Estimates, from a fitted model

For each compound: ML-estimated highest optical mode frequency [cm⁻¹]; ML-estimated thermal conductivity [W/(m K)]; ML-estimated volume per atom V₀ [Å³]; ML-estimated Debye temperature [K]
Sr₂Ti₀.₇₅Zr₀.₂₅O₄, 680 2.24 13.9 499
RbLiC2, 2121 2.67 22 224
MgSn₃Te₂, 178 9.3 29 194
RbIF2, 389 0.96 24 155
SrGeAs₂, 274 2.73 26 227
K₃HoBr₆, 199 0.80 36 146
Na₃YbSi₃O₉, 1054 3.80 12.9 485
Mg2AgSnAlS6, 482 1.00 22 281
Ti(WO₄)₂ (P2₁3, cubic), 1048 3.69 16.6 338
TeNiSb, 226 24.5 21 256
O0.1Te0.9, 327 1.15 31 149
Be₃Ge₂F₂, 654 19.6 12.9 415
Y(AlO₂)₃, 871 7.3 10.4 746
FeH₂CrO₅, 2345 3.16 10.8 404
NaIrO₂, 554 10.8 11.1 387
H₆N₅Se₅Cl₂, 2768 1.53 15.7 201